Pn-3m SiC2N4 (100) with a Pm-3m TmTl (110) overlayer, coincidence cell 2 / ML-r2SCAN+rVV10 (remark: this method failed a lab check) / work of separation 1.85 J/m²
Au(Sn) alloy at 600 K / ML-r2SCAN / free energy of segregation to grain boundaries -0.33 eV
AuPt8Ac3 [No. 160] / ML-r2SCAN / predicted band gap 0.00 eV
bilayer Ca(OH)2(H2O) / ML-r2SCAN+rVV10 (remark: this method failed a lab check) / work of separation 0.580 J/m²